compound, symmetry, system, method, remark, result
bilayer PtI4O12, -, -, ML-r²SCAN+rVV10, this method failed a lab check, interlayer separation energy 0.736 J m-2
InSeSi, R3̄m, -, ML-evGW0, -, predicted energy gap 1.55 eV
NaBr(100)/rhombohedral LaAlO₃(011̄2) interface, -, -, ML-r²SCAN+rVV10 with HSE06 band edges, -, valence band discontinuity ΔE_v (positive if higher in NaBr) -0.61 eV
Ce₂O₂Si₇, R3̄m, temperature: 300, ML-r²SCAN, -, "isotope-pure κ_ph at T = 300 K, averaged over directions (BTE, r2SCAN) 14.6 W/(m K)"
Co2(OH)3Ru, C2/m, at 300 K, ML-r²SCAN+U, -, lattice thermal conductivity without isotope scattering 13.8 W/(m K)
melt-quenched amorphous Nb₂O₅/Bi₂O₃-doped ZrO₂ (13.7 mol% Nb₂O₅ and 10.6 mol% Bi₂O₃), -, -, ML-r²SCAN+rVV10, a learned potential made the glass, Young's modulus 107 GPa
melt-quenched amorphous Se₆₅S₁₉Te₉Si₇, -, -, an ML model of a learned potential, -, mass per unit volume 3.72 g cm⁻³
AgBaLaSSe₂, Pnma, -, ML-r²SCAN, -, predicted energy gap 1.79 eV
melt-quenched amorphous Te₆₈Si₂₀Sb₁₂, -, -, ML-r²SCAN+rVV10, a learned potential made the glass, density (d) 4.94 g cm⁻³
melt-quenched amorphous As₆₀Se₃₃Si₇, -, -, ML-r²SCAN+rVV10, a learned potential made the glass, Young's modulus 19.1 GPa
GaO₄ScZn, Imma, "(110) facet, from the bulk band edges", ML-r²SCAN, -, ionization energy 6.21 eV
PbO(100)/Ca₂Si(011) interface, -, -, ML-r²SCAN+rVV10 with HSE06 band edges, -, valence band discontinuity ΔE_v (positive if higher in PbO) -2.69 eV
tungsten disulphide (WS₂), P3̄m1, (0001) facet, ML-r²SCAN+rVV10, -, electron work function 5.13 eV
Ag₂GeHgS₂Te₂, C2, (100) facet, an ML model of the study of adsorption in HSE06+D4 (starting from r²SCAN+rVV10's structures), -, energy of adsorption of CO from the D4-corrected HSE06 hybrid functional -0.24 eV
Bi₄O₁₁V₂, P1̄, Hᵢ, ML-DD-RSH-CAM, further charges may be stable, (+/0) donor level above the valence band 2.04 eV
As₃Ca₃In, Pnma, at 300 kelvin, ML-r²SCAN, -, lattice thermal conductivity without isotope scattering 1.60 W/(m K)
interface between Zr₂Cu and BP(110), -, -, ML-r²SCAN, -, interface energy per unit area -0.25 J m-2
Ca2FeHgMo2O10, P21/c, -, ML-r²SCAN+U, -, average electron effective mass 3.3 m_0
melt-quenched amorphous Al₂O₃/Li₂O-doped SnO₂ (3.7 mol% Al₂O₃ and 2.7 mol% Li₂O), -, -, ML-r²SCAN, a learned potential made the glass, DC dielectric constant 14.2
"PtCoO₂(011̄2)/Sr₃P₂O₈(011̄2) interface, coincidence cell 2", -, -, ML-r²SCAN+rVV10 with HSE06 band edges, this method failed a lab check, electron barrier height 4.30 eV
C₁₆H₆F₁₀N₂, P1̄, -, ML-r²SCAN+rVV10, -, formation energy per atom -0.59 eV/atom
Cu₂MgS₂Se₂Sn, P4̄m2, -, ML-r²SCAN, -, static relative permittivity 11.4
Ge/Cd₀.₅Zn₀.₅Se interface on InP(001), -, -, ML-HSE06+SOC, this method failed a lab check, conduction band discontinuity ΔE_c (positive if higher in Zn₀.₅Cd₀.₅Se) 0.07 eV
Hf₂Lu₃P₅, R3̄m, -, ML-r²SCAN, -, shear modulus 81 GPa